Estimates, from a fitted model

Table. ML-estimated highest phonon frequency [cm-1].
PdBr | 239
KSn2As2 | 222
NiGe(PO4)2 | 1211
YVS4 | 479
NaN8 | 2272
CaScF5 | 544
CaFePO4Cl2 | 1067
BaDy2Se4 | 201
Eu2Cd2Ga4CuSe11 | 275
FeAs3O9 | 983
Ru2O5 | 751
IrBr2O [Immm] | 701
Mg2ZnSi2O7 | 1023
SrP6 [Pm-3m] | 528
GdCr3(BS3)4 [R32] | 858
PrAg7Se5 | 201
F6IrNa2 | 603
Rb2TiGe3As4S15 | 471
Sr5Fe5O14 | 553
Mn0.36Fe0.64CO3 [R-3c] | 1445
K2NaGa0.96Cr0.04F6 | 548
BaPd(SO3)2 | 1064
Tm3Ag4IrO8 | 659
IOTi | 575